Properties predicted by machine learning for real and hypothetical materials (not calculations).

When Ti2Se5 (P21/m, #11) is calculated with ML-r2SCANh, the clamped-ion dielectric permittivity ε(∞) is 12.5. When orthorhombic CsClO4 is calculated with ML-DFT-HSE06, the clamped-ion dielectric permittivity ε(∞) is 2.17. We ran ML-DFT-r2SCAN on MgCaSrBaSi2O8 (P3m1, #156) and found that its r2SCAN-calculated ε_inf is 3.14. We ran ML-DFT-HSE06 on AlIn2Ga3Te6 (Cm) and found that its clamped-ion dielectric permittivity ε(∞) is 8.7. We ran ML-DFT-r2SCAN on Y3AgAs2S2 (P-4m2, #115) and found that its r2SCAN-calculated ε_inf is 10.1. We ran ML-DFT-r2SCAN on Th2Rb2S5 (Cmce, #64) and found that its clamped-ion dielectric permittivity ε(∞) is 5.82. When SnBe3Mg3CaO9 (P21, #4) is calculated with ML-DFT-r2SCAN, the clamped-ion dielectric permittivity ε(∞) is 3.19. When Ba6ScAlB6O18 (R-3, #148) is calculated with ML-r2SCAN0, the clamped-ion dielectric permittivity ε(∞) is 2.99. We ran ML-DFT-HSE06 on WTaLiO6 (P-1, #2) and found that its clamped-ion dielectric permittivity ε(∞) is 4.16. When GaMgLiF6 (P42nm, #102) is calculated with ML-DFT-r2SCAN, the clamped-ion dielectric permittivity ε(∞) is 2.07. When Ca2Na3SbO6 (Fddd, #70) is calculated with ML-DFT-HSE06, the clamped-ion dielectric permittivity ε(∞) is 2.99. When TaCoSr2O6 (Fm-3m, #225) is calculated with ML-DFT-r2SCAN, the r2SCAN-calculated ε_inf is 5.56. When Sr3Y4O9 (P-1) is calculated with ML-PBE0, the clamped-ion dielectric permittivity ε(∞) is 3.45. We ran ML-r2SCAN+U+rVV10 and HSE06 on CoNpTeO6 (P21212) and found that its clamped-ion dielectric permittivity ε(∞) is 4.66. When C8H11ClOPtS (P-1, #2) is calculated with ML-DFT-HSE06, the clamped-ion dielectric permittivity ε(∞) is 3.09. When ReGd4Br4 (P-1, #2) is calculated with ML-DFT-r2SCAN, the r2SCAN-calculated ε_inf is 9.1.